Throughout this document, values are a machine-learned model's estimates of what the named functional would produce, not calculations or measurements. Some random noise has been added.

Entry for the interface between Au(111) and ReO3(110) (rhenium trioxide structure) containing 10.1 atoms of Mn per square nanometre (remark: this method has passed no lab check, and failed one on pairs that react): ML-predicted r2SCAN+rVV10 work of separation (relaxed, with the impurity staying on whichever surface gives the lower energy) = about 2.4 J/m2.
The ML-predicted HSE06 number for the defect-pair binding energy (all species neutral, positive for attraction) of Ni substituting for Ge with interstitial C as its nearest neighbour in SiGe, ordered as zinc blende (the real alloy is random) is 1.9 eV.
For the interfacial work of separation (both surfaces relaxed, impurity retained by the one that binds it more strongly) of an overlayer of Ru(0001) on MoN(10-10) (δ-MoN structure) with O at 0.40 monolayer coverage at the buried interface (remark: this method has passed no lab check, and failed one on pairs that react), ML-predicted r2SCAN+rVV10 yields 0.8 J/m2.
Density functional theory with ML-predicted HSE06 puts the binding energy (drop in energy from two distant neutral defects to one neutral pair) for one Al atom in place of a host Hf atom in the first coordination shell of As at a site normally held by O in HfZrO4 (Pc) at 2.7 eV.
The segregation energy (energy change on moving the dopant from inside the semiconductor to its most stable interface site) for Al on the Si sublattice at the interface of amorphous SnO2 on Si(001) (remark: an idealized interface; a learned potential made the glass), according to ML-predicted r2SCAN, is about -1.6 eV.
According to ML-predicted r2SCAN, the dopant segregation energy (positive if the dopant prefers the semiconductor interior to every interface site) for the Li/Ge(110) interface with the As_Ge substitutional defect (remark: an idealized interface) equals -1.2 eV.
ML-predicted HSE06 puts the total association energy (energy released when the vacancy and all dopants come together, all species neutral) for a single Zn3BiV defect in Si at 7.4 eV.
In the case of an interstitial Nb atom attached to a vacant site bordered by two Bi in substitutional positions in Ge (Fd-3m), the capture energy (drop in energy on adding one neutral interstitial to the neutral cluster) from ML-predicted HSE06 is 2.08 eV.
The ML-predicted r2SCAN interface segregation energy (referenced to the dopant inside the semiconductor, negative if the best interface site attracts it) for an interface between Yb and Ge(110) containing an extra W atom between lattice sites (remark: an idealized interface) is -2.59 eV.
The predicted association energy (energy released on pairing, with all species neutral) for a pair of adjacent defects in GaP comprising interstitial Ta and the B_i defect, using ML-predicted HSE06, is 2.1 eV.
For GaAs with the Cr_Ga substitutional defect sitting right next to an interstitial Sc atom, ML-predicted HSE06 gives the pair binding strength (energy by which the neutral pair lies below its separate neutral constituents) as 1.2 eV.
For reference, the ML-predicted r2SCAN energy of segregation (dopant at the optimal interface site minus dopant in the semiconductor) for Pt at an interstitial site at the boundary between Si(110) and a film of Sr5Ge3 (remark: an idealized interface) is -2.8 eV.
Property: relaxed work of adhesion; system: the Pt(001)/SrF2(111) (fluorite structure) boundary decorated with H at a dose of 1.7e14 cm^-2 (remark: this method failed a lab check: a work of adhesion's change between two substrates); ML-predicted r2SCAN+rVV10 value: 0.5 J/m2.
Here the segregation energy (dopant energy at the best interface site minus that inside the semiconductor) for B substituting for Si at the ScSb/Si(001) interface (remark: an idealized interface) is given by ML-predicted r2SCAN as -1.2 eV.
For Ta at an interstitial site directly beside a single H atom replacing S in bulk 2H-WS2, the neutral-pair binding energy (positive when the pair is more stable than its separate neutral parts) at the ML-predicted HSE06 level of theory is about 2.0 eV.
Question: For YB6(111) (calcium hexaboride structure) coated with CuAu(101), with 6.1 atoms/nm² of Al at the boundary (remark: not checked against measurements), what is the interfacial work of separation (both surfaces relaxed, impurity retained by the one that binds it more strongly) in ML-predicted r2SCAN? Answer: 1.3 J/m².
The short answer is that the ML-predicted HSE06 binding energy (neutral pair relative to its separate neutral parts, positive if bound) for a complex of a substitutional Ru atom and a substitutional In atom at nearest-neighbour separation in Si is 0.1 eV.
